Predictions of a model fitted to DFT for materials that may not exist (not calculations):

ML-r²SCAN run on Pt₅Rh₂₄ [I4̄3m], (100) surface finished: WF = 5.0 eV
ML-r²SCAN run on Sc₂B₄Sb₄W₄O₃₁ [P2/c] finished: effective mass (holes) = 8 m_0